Estimates, from a fitted model

# ML-estimated elastic constant C44 [GPa]; ML-estimated Debye temperature [kelvins]; ML-estimated enthalpy of formation from the elements [eV/atom]; ML-estimated volume per atom [Å³]; ML-estimated CTE [10⁻⁶/K]
AgTe2HSO8 is 18.7 245 -1.15 13.47 17.4
F is 1.66 157 -0.22 15.15 44.1
Nb0.65Mo0.35 is 40.7 336 -0.09 17.03 6.7
Sc2MnGa is 59 361 -0.47 18.25 13.4
Hf0.08Ti0.92C0.98 is 177 854 -0.97 10.76 8.1
Al0.76Ag0.04Co6.32W0.88 is 150 453 -0.09 11.60 10.9
BI0.9Br2.1 is 2.58 96.7 -0.44 33.7 32.4
YbI2.76Br0.24 is 7.3 108 -1.57 41.3 24.7
Si0.91Ge0.09 is 71 562 -0.05 20.3 3.2
CsBa3Co2F11 is 19.0 271 -3.39 16.89 18.7
HoVS4 is 22.5 268 -1.41 21.7 10.0
Al3Ge7 is 39.4 336 -0.05 19.74 13.2
Ta0.92As0.9Sb0.1 (I41md) is 100 379 -0.57 17.71 7.2
Bi0.85Sn0.15 is 12.7 115 -0.01 32.7 17.4